{"formula": "LiMg13AgPbSe16", "sg": "Cm", "xc": "ML-HSE06", "estimated band gap E_g [eV]": 0.94}